Crystal & Space group & System & Method & Remark & Result \\
\hline
monoclinic Y2SiO5 (10-1) on tetragonal Zn3P2 (001) & - & - & ML-r²SCAN+rVV10 with HSE06 band edges & - & valence band offset (Y2SiO5 relative to Zn3P2) -4.34 eV \\
P-6m2 ZrTe(10-10) on C2/c CaAl4O7(11-1) & - & - & ML-r²SCAN+rVV10 & this method failed a lab check & work of separation (WoS) 0.47 J/m² \\
C14H12Br2N2Pb & C2/c & - & ML-r²SCAN+rVV10 & - & predicted VBM–CBM gap 2.53 eV \\
Cs4PbSiSe6 & Cm & - & ML-r²SCAN+rVV10 & - & electron effective mass 1.48 m0 \\
Lu3 O10 S4 Tb1 Ti4 & P-1 & - & ML-HSE06 & - & optical dielectric constant 5.73 \\
a-S-As-Sc-Ga (34 at.% As, 26 at.% Sc and 5 at.% Ga, balance S) & - & - & ML-r²SCAN with HSE06's shift & a learned potential made the glass; this method failed a lab check & predicted Tauc-plot optical bandgap 1.90 eV \\
B1 In3 O6 & Ia-3 & Mg on the In site (Mg_In), at the defect's most favorable μ limit & ML-r²SCAN with HSE06 band edges & further charges may be stable & defect formation energy E^f for a mid-gap Fermi level 1.16 eV \\
Al(PO3)2F & P1 & - & ML-r²SCAN+rVV10 & - & predicted VBM–CBM gap 6.68 eV \\
RbCuAlF6 & P-1 & - & ML-r²SCAN and HSE06 & - & static relative permittivity 6.31 \\
O2 Pr2 Te1 & Pnma & - & ML-r²SCAN & - & shear modulus of elasticity 31.5 GPa \\
O5 Si1 Y2 & C2/c & F on the O site (F_O) & ML-DD-RSH-CAM & further charges may be stable & (1+/0) defect level above the top of the valence band 7.06 eV \\
PbTiO3/LaScO3 heterostructure, (001) orientation, at the in-plane lattice constant of SrTiO3 & - & - & an ML model of a dielectric-dependent hybrid + spin-orbit coupling & this method failed a lab check & valence band offset (PbTiO3 relative to LaScO3) 1.06 eV \\
LuSi on top of N-terminated diamond (001) & - & - & ML-r²SCAN & - & specific interface energy γ_i 1.78 J/m² \\
a-S-Si-Sb (31 at.% Si and 16 at.% Sb, balance S) & - & - & ML-r²SCAN+D3 & a learned potential made the glass & predicted gap without tail states 2.08 eV \\
Cd3IBr2Cl3 & C2/m & - & ML-r²SCAN+rVV10 & - & effective hole mass 1.64 m0 \\
a-Se-Te (14 at.% Te, balance Se) & - & - & ML-r²SCAN+rVV10 & a learned potential made the glass & mass density ρ_m 4.48 g/cm^3 \\
RhTeAs & P21/c & (100) surface & ML-BEEF-vdW, on RPBE's structures & - & adsorption energy ΔE_O calculated with the BEEF-vdW functional 1.54 eV \\
TaN (10-11) [P-62m]/monoclinic Ta2O5 (100) interface & - & - & ML-r²SCAN+rVV10 with HSE06 band edges & this method failed a lab check & electron injection barrier 0.61 eV \\
amorphous aluminum silicon yttrium oxide (Al0.49Si0.39Y0.12O1.695) & - & - & an ML model of a learned potential & - & ρ_mass 2.90 g/cm^3 \\
a-Ta-Se-Al (32 at.% Se and 24 at.% Al, balance Ta) & - & - & ML-r²SCAN+rVV10 & a learned potential made the glass & elastic modulus 93 GPa \\
a-Hf30.3Mg7.6O49.7N12.4 & - & - & ML-r²SCAN & a learned potential made the glass & ε(0) 20.1 \\
As2 Cd1 Ge1 & I-42d & neutral missing As atom (v_As), As-rich regime & ML-r²SCAN+rVV10 & - & formation energy E_f 1.98 eV \\
InAlN (25% In)/InAlN (18.75% In) heterostructure, (10−10) orientation, at the in-plane lattice constant of Al0.4375Ga0.5625N & - & - & ML-HSE06 + spin-orbit coupling & this method failed a lab check & valence band offset (In0.25Al0.75N relative to In0.1875Al0.8125N) 0.11 eV \\
Cd1 O2 Sr1(110) & P4/mmm & - & ML-r²SCAN & - & valence band maximum below the vacuum level 3.90 eV \\
Mo1 V1 W2 & Fm-3m & - & ML-HSE06 & - & formation energy from the elements -0.13 eV atom⁻¹ \\
Mg2 S5 Y2(01-14) & P3m1 & - & ML-r²SCAN+rVV10 & - & surface energy σ 0.74 J/m² \\
amorphous Zr78La22 oxynitride with 15% N & - & - & ML-r²SCAN with HSE06's shift & a learned potential made the glass; this method failed a lab check & predicted Tauc-plot optical bandgap 3.78 eV \\
F1 La6 N5(2-1-12) & P3112 & - & ML-r²SCAN & - & E_vac − E_F 1.95 eV \\
Al2 Cd1 S4 & Pnma & - & ML-r²SCAN & - & κ_L (avg., isotopically pure, 300 K, r2SCAN-BTE) 4.4 W/mK \\
β-Al0.75Ga1.25O3/β-Al1.25In0.5Ga0.25O3 on β-Al1.25Ga0.75O3(010) & - & - & an ML model of a dielectric-dependent hybrid + spin-orbit coupling & this method failed a lab check & valence band offset (β-Al0.75Ga1.25O3 relative to β-Al1.25In0.5Ga0.25O3) 0.10 eV \\
Au1 Hf9 Pd3 Tc8 Y3(010) & P2/c & - & ML-r²SCAN & - & surface energy σ 1.74 J/m² \\
Al2 Au1 Cu1 Te4 & I-4 & - & ML-r²SCAN and r²SCAN+rVV10 & - & static relative permittivity 11.3 \\